Values estimated by a neural network for materials that may not exist (not simulated directly):

Q: What does ML-r²SCAN+rVV10 give for InBiSbPCl12 (space group Pnma)?
A: The m_h* along c is 7.6 mₑ.